Machine-learning estimates, not calculations

With ML-r2SCAN, we obtain for the +1 state of the interstitial Ru atom in Cu2O (cuprite) a long-range migration barrier of 0.94 eV.

With ML-predicted HSE06, we obtain for mobile interstitial Ge in charge state -2 in α-Al2O3 a hopping barrier for long-range diffusion of 1.73 eV.